Estimated by a model fitted to DFT

compound; symmetry; system; method; remark; result
zinc-blende CdTe; -; mobile interstitial Ru in the +1 charge state; ML-r2SCAN; -; migration enthalpy 0.74 eV
wurtzite ZnO; -; silver in place of one zinc atom next to a missing zinc atom; ML-estimated HSE06; -; stabilization energy of the pair in Ag_Zn(0) + v_Zn(-2) → Ag_Zn–v_Zn(-2) 0.56 eV
rhombohedral YOF; -; +3 state of Ta on interstitial sites; ML-predicted r2SCAN; -; migration barrier 1.75 eV
alpha-Al2O3; R-3c; nearest-neighbor pair of titanium on the aluminum site and tellurium on the oxygen site; ML-HSE06; shallow levels aren't counted; ε(+2/+1) referenced to the valence band edge 1.51 eV
zinc-blende GaP; -; 1NN complex of As on the P sublattice with Mo at a site normally held by Ga; ML-estimated HSE06; -; charge-neutral pair binding energy 0.25 eV
wurtzite AlN; -; O at an interstitial site and Mn occupying one Al site on neighbouring sites; ML-HSE06; shallow levels aren't counted; thermodynamic +1/0 level above the valence band 1.12 eV
beta-Ga2O3; C2/m; one Na atom in place of a host Ga atom paired with Mo occupying one Ga site at nearest-neighbour distance; surrogate HSE06; shallow levels aren't counted; +2/+1 charge-state transition energy above the VBM 0.71 eV
HfZrO4; Pc; nearest-neighbour configuration of one Mn atom in place of a host Hf atom and substitutional Ga on the Hf site, an ordered alloy; ML-estimated HSE06; -; binding energy evaluated at mid-gap 0.03 eV
diamond cubic Si; Fd-3m; C_Si-Sc_Si pair; ML-estimated HSE06; -; binding energy (positive if they attract) (between neutral defects) 0.91 eV
hexagonal La2O3; -; Mn on the La site beside F replacing an O atom; surrogate HSE06; -; binding energy (positive if they attract) (F_O(+1) + Mn_La(+2) → F_O–Mn_La(+3)) 0.02 eV
zinc-blende indium(III) phosphide; F-43m, No. 216; C substituting for P next to the vanadium interstitial; ML-estimated HSE06; -; binding energy Eb (C_P^-1 + vanadium_i^+3 ⇌ (C_P–vanadium_i)^+2, > 0 is attractive) 1.4 eV
monoclinic HfO2; -; nearest-neighbour pair of interstitial O and Al at a site normally held by Hf; estimated HSE06; shallow levels aren't counted; ε(+2/+1) above the valence band maximum 0.38 eV
HfSiO4; I41/amd; interstitial Ru atoms in charge state +4, zircon-type; ML-estimated HSE06; -; long-range migration barrier 1.47 eV
4H-SiC; -; B_Si-Mg_Si pair; surrogate HSE06; shallow levels aren't counted; energy of the +1/0 transition above the valence band top 0.13 eV
wurtzite BeO; -; Fe_i-Ni_i pair; ML-predicted HSE06; shallow levels aren't counted; location of ε(-2/-4) above the valence band edge 9.28 eV
diamond-cubic Ge; Fd-3m; complex of B substituting for Ge and a F_i interstitial; ML-estimated HSE06; -; energy released by the reaction B_Ge(-1) + F_i(+1) → B_Ge–F_i(0) 0.72 eV